film of Ti3Pt5 on Cd2SeTe (001)
functional: ML-r2SCAN with HSE06 band edges
remark: this method failed a lab check
n-type Schottky barrier: 0.1 eV

film of Ni2In3 on AlGaN2 (000-1)
functional: ML-r2SCAN with HSE06 band edges
remark: this method failed a lab check
n-type Schottky barrier: 2.6 eV

film of ZrMo2 on GaN (000-1)
functional: ML-r2SCAN with HSE06 band edges
remark: this method failed a lab check
n-type Schottky barrier: 0.5 eV

film of Mg5Ga2 on AlP (001)
functional: ML-r2SCAN with HSE06 band edges
remark: this method failed a lab check
n-type Schottky barrier: 0.5 eV

film of Ru2Si on β-Ga2O3 (001)
functional: ML-r2SCAN with HSE06 band edges
remark: this method failed a lab check
n-type Schottky barrier: 0.6 eV

film of ReO3 on InP (110)
functional: ML-r2SCAN with HSE06 band edges
remark: this method failed a lab check
n-type Schottky barrier: 0.5 eV

film of YCu2 on Ge (111)
functional: ML-r2SCAN with HSE06 band edges
remark: this method failed a lab check
n-type Schottky barrier: 0.3 eV

film of Ta3Au on AlSb (001)
functional: ML-r2SCAN with HSE06 band edges
remark: this method failed a lab check
n-type Schottky barrier: 1.0 eV